Estimates, from a fitted model

# ML-estimated longitudinal sound velocity v_L [km/s]; ML-estimated volume per atom [Å³]; ML-estimated volume modulus [gigapascals]; ML-estimated thermal conductivity k [W/m·K]; ML-estimated hardness [HV]
cobalt lutetium bromide (Co2.98Lu0.02Br4) | 2.67, 24, 18.8, 1.1, 134
yttrium molybdenum sulfide (YMo6S8) | 5.3, 18.0, 101, 2.3, 517
Ag9Sb3Mo2W2Se20 | 2.52, 25, 26.9, 0.35, 138
CeBr4O12 | 3.29, 15.6, 26.8, 1.6, 241
lutetium nickel lithium antimonide (LuNi0.73Li0.27Sb) | 4.07, 20, 83, 5.0, 552
Zn1.002Te0.97Bi0.0011Sb0.0269 | 3.79, 28, 49.1, 8, 129
Ru0.95Co0.05 | 6.6, 13.5, 313, 71, 393
Mg3Ga2Si3O12 | 8.2, 9.7, 163, 4.0, 1472
cadmium silver arsenide (CdAgAs) | 3.64, 21, 71, 1.2, 138
Ba0.92Ni4As3.3Sn8.7 | 4.26, 21, 88, 18, 474
KSi2Cl9 | 2.90, 29, 9.1, 0.9, 86
K2TiSi3S9 | 4.19, 24, 23.7, 1.0, 221
yttrium beryllium selenide (Y2BeSe4) [Pnma, No. 62] | 4.31, 25, 59, 2.2, 328
copper silver bismuth telluride (Cu0.7Ag0.3BiTe2) | 2.84, 29, 40.2, 0.63, 102
CrSnTe3 | 2.83, 29, 33.2, 1.2, 183
terbium sulfide (TbS3) | 4.53, 21, 57, 3.1, 322